crystal & space group & method & r2SCAN gap with SOC [eV] \\
\hline
Ba₂La₃P₁₅ & P6₁ & ML-r2SCAN+SOC & 1.1 \\
Co(OH)Cl & P63mc & ML-r2SCAN+SOC & 2.0 \\
LiMg(CO₃)(OH) & P6̄c2 & ML-r2SCAN+SOC & 5.4 \\
K2BaV2O7 & P-1 & ML-r2SCAN+SOC & 3.9 \\
BiAuCr₂O₈ & I4̄m2 & ML-r2SCAN+SOC & 0.7 \\
KRb₅Br₆ & C2/m & ML-r2SCAN+SOC & 4.9 \\
Na₃InAs₂ & Ibam & ML-r2SCAN+SOC & 0.8 \\
Na2PtTeO6 & P63/mmc & ML-r2SCAN+SOC & 2.6 \\